Rough figures, taken from calculations and perturbed at random.

With exchange and correlation described by approximate HSE06+SOC, the conduction band offset ΔE_c (positive if lower in the first layer) for the InAlSb (56.25% In)–InAlSb (75% In) heterointerface, strained to InSb (110) is about -0.3 eV.
Approximate DFT-r2SCAN predicts the ΔE (substituting for Si in Si atomic layer 3, relative to the main interface site) for S in place of Ge or Si at the interface of Si0.75Ge0.25 on Si(001) (1.69×10¹⁴ per cm²) (remark: the alloy is an ordered stand-in) to be 0.08 eV.
In the approximate r²SCAN+rVV10 description of P4/nmm BaZrN2(001) on Ima2 Ba2In2O5(100), the ideal work of separation is 2.27 J m-2.
The predicted segregation energy relative to bulk silicon for arsenic substituted for germanium or silicon at the interface of Si0.5Ge0.5 grown on Si(110) (1.19×10¹⁴/cm²) (remark: the alloy is an ordered stand-in), using approximate DFT-HSE06, is about 0.0 eV.
Note on F on O's site next to interstitial H in Si2N2O (Cmc21) (remark: the host may rearrange around F_O–H_i(0); the host may rearrange around F_O(0)): binding energy of the complex (neutral pair from neutral constituents, isolated defects minus complex) with approximate DFT-HSE06 is 3.9 eV.
For reference, the approximate DFT-HSE06 (0/-) acceptor level below the conduction band for the Ca_{Y}–Al_{Y} center in cubic Y2O3 is about 4.1 eV.
As for monolayer PtSSe stacked on monolayer WS2, the conduction band offset ΔE_c (positive if lower in the bottom layer) with approximate r²SCAN+rVV10 with HSE06 band edges comes out at about -0.19 eV.
Checked the approximate DFT-HSE06 binding energy of the complex (Fermi energy at the valence band edge, isolated defects minus complex) for Cl on O's site next to interstitial H in alpha-Al2O3 (R-3c) (remark: a lower state of Cl_O–H_i(+3) may be missing) and got 0.36 eV.
The approximate DFT-r2SCAN functional places the (2+/+) double donor level above the valence band for Fe on Ga's site next to Li on Ga's site in β-Ga2O3 (C2/m) at about -0.9 eV.
Next is the Y_{Zr}–La_{Zr} center in ZrHfO4 (Pc, monoclinic, alloy in an ordered configuration), where approximate DFT-HSE06 puts the binding energy of the complex ((La_{Zr}-Y_{Zr})[0] formed from La_{Zr}[0] + Y_{Zr}[0], isolated defects minus complex) at about 0.55 eV.
The value we adopt for the approximate DFT-HSE06 metastable (4+/3+) transition level above the valence band of the Ti_{In}–C_{O} center in bixbyite In2O3 (Ia-3, cubic) is 1.89 eV.
Entry for the S_{N}–Li_{Al} center in w-AlN: approximate DFT-r2SCAN energy of the lowest-lying structure found with net charge -1 and pair distance 3.64 Å, referenced to the closest pair = about 0.99 eV.
Evaluating the metastable (-/2-) double acceptor level above the valence band for the Ga_{Sb}–Be_{Ga} center in GaSb-I with approximate DFT-HSE06 gives about 0.74 eV.
Based on approximate r²SCAN+rVV10 with HSE06 band edges, the n-type SBH for I4/mmm Y2BiO2(103) on I41/amd HfSiO4(110) (remark: this method failed a lab check: a barrier's change between two metals on one substrate) is estimated at about 1.93 eV.
In the case of the In-for-Al or In-for-Ga substitution at the heterointerface of Al0.5Ga0.5As on (001)-oriented GaAs (1.56×10¹⁴/cm²), the site energy when replacing gallium in the second atomic layer of GaAs, with the main interface site taken as zero from approximate DFT-HSE06 is about -0.04 eV.
According to approximate DFT-HSE06, the metastable (0/-) acceptor level below the conduction band for the N_{O}–N_{O} center in bixbyite Sc2O3 equals 2.3 eV.
